Calculated results with some random noise added

argutite (GeO2), fluorine-for-oxygen substitution complexed with a silicon-for-germanium substitution by approximate HSE06 -> binding energy (positive if they attract) (F_O(+1) + Si_Ge(0) → F_O–Si_Ge(+1)) 0.37 eV
Ge, carbon at a substitutional site complexed with hydrogen in an interstitial position by approximate HSE06 -> binding energy (positive if they attract) (C_Ge(0) + H_i(0) → C_Ge–H_i(0)) 1.34 eV
monoclinic HfO2 (#14), sulfur-for-oxygen substitution complexed with a vacancy on the oxygen sublattice by approximate HSE06 (remark: S_O–v_O(+6) is lower with its parts further apart; S_O–v_O(+6) has rearranged away from the named sites; S_O–v_O(+6) may not be converged; the host may rearrange around S_O–v_O(+6); a level of S_O–v_O may be missing) -> binding energy (positive if they attract) (S_O(+4) + v_O(+2) → S_O–v_O(+6)) -1.04 eV
GaN, fluorine-for-nitrogen substitution complexed with a tin-for-gallium substitution by approximate HSE06 -> binding energy (positive if they attract) (F_N(+2) + Sn_Ga(+1) → F_N–Sn_Ga(+3)) -1.44 eV
β-Si3N4 (P63/m), P on Si's site next to a vacancy of N by approximate HSE06 (remark: P_Si–v_N can rearrange into a lower defect) -> binding energy (positive if they attract) (between neutral defects) 4.14 eV
β-Ga2O3, tin-for-gallium substitution complexed with a titanium-for-gallium substitution by approximate HSE06 -> binding energy (positive if they attract) (between neutral defects) 0.1 eV
4H-SiC, vanadium-for-silicon substitution complexed with a vacancy on the carbon sublattice by approximate HSE06 -> binding energy (positive if they attract) (vanadium_Si(0) + v_C(+1) → vanadium_Si–v_C(+1)) 2 eV
low quartz (SiO2), sulfur-for-oxygen substitution complexed with copper in an interstitial position by approximate HSE06 (remark: the host may rearrange around S_O–Cu_i(-1); the host may rearrange around Cu_i(-1)) -> binding energy (positive if they attract) (S_O(0) + Cu_i(-1) → S_O–Cu_i(-1)) 0.41 eV